Machine-learning estimates, not calculations

crystal; space group; system; method; remark; result
baddeleyite-type HfO2; -; arsenic–selenium complex (AsHf–SeO); estimated HSE06; -; binding energy (> 0 is attractive) for As_{Hf}[1-] + Se_{O}[0] → (As_{Hf}–Se_{O})[1-] 1.13 eV
anatase (TiO2); -; tellurium–zirconium complex (TeO–ZrTi); ML-HSE06; shallow levels aren't counted; (6+/4+) thermodynamic transition level above the valence band edge 1.47 eV
4H-SiC; P63mc; B on C's site next to Sn on C's site; ML-estimated HSE06; -; binding energy (> 0 is attractive) for B_{C}[0] + Sn_{C}[2+] → (B_{C}–Sn_{C})[2+] 1.43 eV
diamond cubic Si; Fd-3m; Te on Si's site next to interstitial Fe; ML-predicted HSE06; -; binding energy (> 0 is attractive) for Te_{Si}[0] + Fe_{i}[0] → (Te_{Si}–Fe_{i})[0] 0.43 eV